## non-crystalline La22.3Si18.2O38.7N20.8
an ML model of a learned potential results
density: 5.05 g/cm³

## HfLaSbO5 (P2/m, No. 10)
ML-r2SCAN+rVV10 results
bulk modulus: 97 GPa

## Pd2B on an InAlAs2 (110) substrate
ML-r²SCAN results
interface energy: 0.44 J/m²

## amorphous Al56As44 oxide
ML-r²SCAN results
remark: a learned potential made the glass
formation energy: -2.60 eV/atom